Surrogate-model predictions

Q: What does ML-r²SCAN+rVV10 give for a sodium(110) coating on C49-type titanium disilicide (010) (remark: this method has passed no lab check, and failed one on pairs that react)?
A: The interfacial cleavage energy is 1.21 J/m2.

Task: estimate the ML-r²SCAN+rVV10 result for Cu3Sn(100) grown on Ag2ZnSiO4(010) (remark: this method failed a lab check: work of separation).
Answer: work of separation (WoS) 1.35 J/m2

Q: What does ML-r²SCAN+rVV10 give for scandium trialuminide (100) grown on orthorhombic calcium stannate (010) (remark: this method failed a lab check: work of separation)?
A: The work of separation (WoS) is 2.79 J/m2.

Task: estimate the ML-r²SCAN+rVV10 result for scandium diboride (10-11) grown on titanium monosilicide (110).
Answer: work of separation (WoS) 2.56 J/m2

Task: estimate the ML-r²SCAN+rVV10 result for calcium magnesium nitride (10-11) grown on aluminum arsenide (110).
Answer: work of separation (WoS) 0.73 J/m2

Q: What does ML-r²SCAN+rVV10 give for a titanium aluminide (101) coating on dinickel silicide (101) (remark: this method has passed no lab check, and failed one on pairs that react)?
A: The interfacial cleavage energy is 3.79 J/m2.

Task: estimate the ML-r²SCAN+rVV10 result for lithium hydroxide (001) grown on strontium carbonate (101).
Answer: work of separation (WoS) 0.43 J/m2

Task: estimate the ML-r²SCAN+rVV10 result for sodium lutetium sulfide (10-14) grown on copper cadmium tin sulfide (001).
Answer: work of separation (WoS) 0.79 J/m2

Task: estimate the ML-r²SCAN+rVV10 result for Fm-3m HfC(100) on Fm-3m Al(100).
Answer: work of separation (WoS) 2.23 J/m2

Task: estimate the ML-r²SCAN+rVV10 result for Ti6O(10-10) grown on zirconium monotelluride (10-11).
Answer: work of separation (WoS) 2.91 J/m2

Task: estimate the ML-r²SCAN+rVV10 result for indium(101) grown on copper cadmium germanium selenide (001) (remark: this method failed a lab check: work of separation).
Answer: work of separation (WoS) 0.63 J/m2

Q: What does ML-r²SCAN+rVV10 give for R-3m Sr2NI(0001) on I41/amd ScVO4(100)?
A: The work of separation (WoS) is 0.2 J/m2.

Task: estimate the ML-r²SCAN+rVV10 result for thallium chloride (110) grown on calcium telluride (100).
Answer: work of separation (WoS) 0.58 J/m2

Q: What does ML-r²SCAN+rVV10 give for ruthenium aluminide (100) grown on Hf2Ge(101)?
A: The work of separation (WoS) is 4.92 J/m2.

Q: What does ML-r²SCAN+rVV10 give for P42/mnm MoO2(101) on Imma BaAg2(011)?
A: The work of separation (WoS) is 1.55 J/m2.

Q: What does ML-r²SCAN+rVV10 give for Hf3AlN(001) grown on Fe3Al2Si4(001)?
A: The work of separation (WoS) is 3.65 J/m2.

Q: What does ML-r²SCAN+rVV10 give for a platinum(111) coating on Sn-terminated titanium tin carbide (0001) (remark: this method has passed no lab check, and failed one on pairs that react)?
A: The interfacial cleavage energy is 3.53 J/m2.

Task: estimate the ML-r²SCAN+rVV10 result for Ag3Sn(001) grown on molybdenum monocarbide (10-10).
Answer: work of separation (WoS) 1.99 J/m2

Task: estimate the ML-r²SCAN+rVV10 result for hexagonal lanthanum(0001) grown on tantalum dioxide (100).
Answer: work of separation (WoS) 1.9 J/m2

Task: estimate the ML-r²SCAN+rVV10 result for Fm-3m KF(100) on Fm-3m BaO(100).
Answer: work of separation (WoS) 0.74 J/m2

Task: estimate the ML-r²SCAN+rVV10 result for CaPtO3(110) grown on bismuth selenide (0001).
Answer: work of separation (WoS) 0.44 J/m2

Task: estimate the ML-r²SCAN+rVV10 result for P21/c Co2Al9(101) on P63/mmc Zr(10-11).
Answer: work of separation (WoS) 3.61 J/m2

Q: What does ML-r²SCAN+rVV10 give for hafnium ditelluride (0001) grown on praseodymium niobate (22-1) (remark: this method failed a lab check: work of separation)?
A: The work of separation (WoS) is 0.42 J/m2.

Task: estimate the ML-r²SCAN+rVV10 result for CuAu(101) on ZrSiO4(100) (zircon structure) (remark: this method failed a lab check: a work of adhesion's change between two substrates).
Answer: interfacial cleavage energy 0.75 J/m2

Task: estimate the ML-r²SCAN+rVV10 result for a titanium aluminide (101) coating on O-terminated PtCoO2(0001) (remark: this method has passed no lab check, and failed one on pairs that react).
Answer: interfacial cleavage energy 4.74 J/m2

Task: estimate the ML-r²SCAN+rVV10 result for SrTl(100) grown on PdCu3(110).
Answer: work of separation (WoS) 2.5 J/m2

Q: What does ML-r²SCAN+rVV10 give for diplatinum silicide (101) grown on technetium(0001)?
A: The work of separation (WoS) is 3.53 J/m2.

Q: What does ML-r²SCAN+rVV10 give for P63/mmc CuScO2(10-10) on Ama2 Sr2SnS4(010)?
A: The work of separation (WoS) is 0.49 J/m2.

Q: What does ML-r²SCAN+rVV10 give for tungsten disilicide (001) grown on ScRh3(100)?
A: The work of separation (WoS) is 5.63 J/m2.

Task: estimate the ML-r²SCAN+rVV10 result for osmium(0001) grown on cesium lead fluoride (100) (remark: this method failed a lab check: work of separation).
Answer: work of separation (WoS) 0.86 J/m2

Q: What does ML-r²SCAN+rVV10 give for zirconium carbide (100) grown on beryllium sulfide (110) (remark: this method failed a lab check: work of separation)?
A: The work of separation (WoS) is 1.12 J/m2.

Task: estimate the ML-r²SCAN+rVV10 result for I4/mcm Fe2B(001) on P3121 GeO2(01-11) (remark: this method failed a lab check: work of separation).
Answer: work of separation (WoS) 2.27 J/m2